These notes report only estimates from a machine-learned model of what the named methods would give, not calculations or measurements. Some random noise has been added.

Entry for a single hafnium interstitial bound to a single AsV defect in silicon-I (remark: all defects neutral): ML-predicted HSE06 binding energy of the added interstitial = about 3.28 eV.
System: Ge containing the sodium interstitial attached to a single Bi4V defect; functional: ML-predicted HSE06; attachment energy (one extra neutral interstitial joining a neutral cluster, positive if bound): 0.7 eV.
The predicted interstitial binding energy (relative to the existing neutral cluster and a distant neutral interstitial, positive if bound) for the complex formed when one scandium atom in an interstitial position joins a vacant site bordered by four Te in substitutional positions in diamond cubic Si, using ML-predicted HSE06, is 0.5 eV.
Property: E$_{bind}$ (positive means attraction) for neutral pair from neutral constituents; system: a S–Ru defect pair ($\mathrm{S_{Si}}$–$\mathrm{Ru_{Si}}$) in zinc-blende Si$_{0.5}$Ge$_{0.5}$ (an ordered alloy); ML-predicted HSE06 value: 1.43 eV.
In the case of fluorine substituting for germanium next to magnesium substituting for germanium in zinc-blende Si0.5Ge0.5 (alloy in an ordered configuration), the complex binding energy (neutral pair from neutral constituents, positive if bound) from ML-predicted HSE06 is 2.6 eV.
This section concerns the vacancy-dopant cluster N2InV in germanium (remark: all defects neutral), whose overall binding energy in ML-predicted HSE06 is 4.4 eV.
Method: ML-predicted HSE06; property: Eb for neutral pair from neutral constituents (positive = bound); structure: Hf on Ge's site next to Li on Ge's site in diamond-cubic Ge (Fd-3m); value: 2.12 eV.
Modelling an interstitial tantalum atom added to the dopant-decorated vacancy C3V in diamond-cubic Ge (Fd-3m) with ML-predicted HSE06, one finds that the trapping energy (energy released when the neutral cluster binds one more neutral interstitial) is 5.9 eV.
Method: ML-predicted HSE06; property: binding energy E_b (neutral defects, energy released on pairing); structure: the (Ta_Ge + Pt_i) complex in zinc-blende SiGe (an ordered alloy); value: 2.8 eV.
In the ML-predicted HSE06 description of the Hf–Sc complex (Hfᵢ–Sc_{Si}) in elemental silicon (Si), the binding energy for neutral pair from neutral constituents (energy released on pairing) is about 1.9 eV.
ML-predicted HSE06 total association energy (energy released when the vacancy and all dopants come together, all species neutral) for a monovacancy with one Al and one Bi substituted in its first shell in diamond-cubic germanium (Fd3̄m, cubic): 2.61 eV.
For interstitial nitrogen added to a vacancy with two Te on neighbouring lattice sites in diamond-cubic Ge (Fd-3m) (remark: all defects neutral), the stepwise interstitial binding energy expected from ML-predicted HSE06 is 2.11 eV.
Evaluating the total binding energy (fully separated minus clustered, neutral charge states throughout) for the Sb3MgV complex in diamond cubic Si (Fd-3m) with ML-predicted HSE06 gives 7.3 eV.
The overall binding energy that ML-predicted HSE06 assigns to the vacancy-centred SC3V cluster in diamond cubic Si (Fd-3m) (remark: all defects neutral) is 4.8 eV.
If ML-predicted HSE06 is used for the O-Cr pair (O_Si–Cr_Ge) in zinc-blende Si₀.₅Ge₀.₅ (F4̄3m, cubic, ordered alloy), the resulting association energy (positive means attraction) for neutral pair from neutral constituents is 2.5 eV.
